| Compound | Symmetry | Functional | Optical dielectric constant |
|---|---|---|---|
| Dy<sub>2</sub>O<sub>3</sub> | R-3c | ML-DFT-r2SCAN | 3.9 |